Estimates, from a fitted model

Columns: ML-estimated volume per atom [Å³]; ML-estimated Debye temperature [K]; ML-estimated bulk modulus K [GPa]
CuAs2Ce | 20.0, 269, 86
VPH<sub>6</sub>C<sub>2</sub>NTe<sub>5</sub> | 18.93, 165, 15.2
MgBaCO<sub>3</sub>F<sub>2</sub> (No. 176) | 12.52, 386, 63
HoTeP (No. 139) | 23.9, 258, 65
MoW<sub>4</sub>Nd<sub>2</sub>O<sub>14</sub> (No. 2) | 12.92, 371, 130
CdCs<sub>3</sub>I<sub>4</sub>NO<sub>3</sub> | 35.6, 110, 14.4
K<sub>2</sub>TeBrF<sub>5</sub> | 20.6, 188, 19.6
SrNa<sub>2</sub>Se<sub>4</sub> | 26.8, 210, 25.5
ZnTmKSe<sub>3</sub> (No. 63) | 26.8, 200, 30.4
Cd<sub>2</sub>LiHS<sub>2</sub>O<sub>7</sub> | 12.63, 307, 47.1
MoZn<sub>7</sub> (No. 166) | 15.11, 328, 100
Cr<sub>2</sub>Mn<sub>2</sub>Pr<sub>3</sub>Ba<sub>2</sub>O<sub>12</sub> | 13.23, 404, 134
Ca<sub>1.97</sub>Sr<sub>0.03</sub>SiO<sub>4</sub> | 13.04, 590, 103
Pd<sub>7</sub>Ca<sub>3</sub> | 18.30, 270, 111
MgSiH<sub>8</sub>O<sub>4</sub>F<sub>6</sub> | 9.05, 412, 30.0
Al<sub>2</sub>TeSe | 27.1, 218, 29.3